{"formula": "NaIn2AsS2", "sg": "I-4m2, No. 119", "case": "(100) surface plane, from the bulk band edges", "xc": "ML-r2SCAN+rVV10", "ionization potential [eV]": 5.3}
{"formula": "SrMg2N2", "sg": "P-3m1, No. 164", "case": "(10-12) surface plane, from the bulk band edges", "xc": "ML-DFT (r2SCAN)", "ionization potential [eV]": 3.1}
{"formula": "FeSbO4", "sg": "Cmmm", "case": "(111) surface, from the bulk band edges", "xc": "ML-r2SCAN+U", "ionization potential [eV]": 7.5}
{"formula": "LiNH2", "sg": "Cccm, No. 66", "case": "(100) surface plane, from the bulk band edges", "xc": "ML-hybrid DFT (HSE06)", "ionization potential [eV]": 5.3}
{"formula": "Sr3Po4B6Pb2O24", "sg": "Cmc21, No. 36", "case": "(110) surface plane, from the bulk band edges", "xc": "ML-DFT (r2SCAN)", "ionization potential [eV]": 6.4}
{"formula": "STa2O6", "sg": "P42/mnm, No. 136", "case": "(100) surface plane, from the bulk band edges", "xc": "ML-hybrid DFT (HSE06)", "ionization potential [eV]": 7.5}
{"formula": "SrTiF6", "sg": "Fm-3m, No. 225", "case": "(100) surface plane, from the bulk band edges", "xc": "ML-DFT (r2SCAN)", "ionization potential [eV]": 9.8}
{"formula": "Bi2HfO4S", "sg": "Pc, No. 7", "case": "(010) surface plane, from the bulk band edges", "xc": "ML-hybrid DFT (HSE06)", "ionization potential [eV]": 6.0}
{"formula": "Ca2Cu2ZnO2S2", "sg": "I4/mmm, No. 139", "case": "(101) surface plane, from the bulk band edges", "xc": "ML-DFT (r2SCAN)", "ionization potential [eV]": 3.9}
{"formula": "TmNb3MoS8", "sg": "P63/mmc, No. 194", "case": "(0001) surface plane, from the bulk band edges", "xc": "ML-DFT (r2SCAN)", "remark": "4f levels left out", "ionization potential [eV]": 2.9}
{"formula": "PON", "sg": "P21/c", "case": "(010) surface, from the bulk band edges", "xc": "ML-hybrid DFT (HSE06)", "ionization potential [eV]": 9.7}
{"formula": "Al3GaAs4", "sg": "P-43m", "case": "(210) surface, from the bulk band edges", "xc": "ML-r2SCAN+rVV10", "ionization potential [eV]": 5.4}